Estimated by a model fitted to DFT

formula  symmetry  case  theory  migration barrier [eV]
SiO2  P3221  B migration by the interstitial mechanism, α-quartz, charge +1  ML-estimated r2SCAN  1.67
ordered crystalline InGaZnO₄  -  phosphorus interstitial migration, charge state +3  estimated r2SCAN  1.68
bixbyite Y₂O₃  -  vacancy-assisted diffusion of substitutional sulfur on oxygen sites, charge state +2  ML-r2SCAN  1.9
Ir  Fm-3m  F migration by the vacancy mechanism, fcc, on Ir's site, paired with a vacancy of Ir  ML-r2SCAN  1.51
ZnSe  -  vacancy-assisted diffusion of substitutional scandium on zinc sites, charge state -1  ML-predicted r2SCAN  1.42
orthorhombic NiSi  -  vacancy-assisted diffusion of substitutional indium on nickel sites  ML-estimated r2SCAN  2.57
corundum Al₂O₃  -  lutetium interstitial migration, charge state +3  ML-r2SCAN  4.07
Ge  Fd-3m  Co migration by the interstitial mechanism, diamond-cubic, charge +2  ML-r2SCAN  0.36